amorphous SiO2/HfO2 with an oxide layer of 75% Nb and 25% Hg by ML-r2SCAN meta-GGA (remark: a learned potential made the glass; this method failed a lab check; the HfO2 is largely crystalline) -> threshold shift -0.482 V